Surrogate-model predictions

LiH(100) covered by VP(101̄0) / ML-predicted r2SCAN+rVV10 (remark: this method failed a lab check: work of separation) / separation work 0.4 J m-2
P21/c SrNb2O6(010) on Cc Cu2SiSe3(010) / ML-predicted r2SCAN+rVV10 / separation work 0.8 J m-2
ScAl₃(111) covered by YCu₅(101̄0) / ML-predicted r2SCAN+rVV10 / separation work 2.7 J m-2
CoGe(001) covered by MoN(101̄0) / ML-predicted r2SCAN+rVV10 / separation work 3 J m-2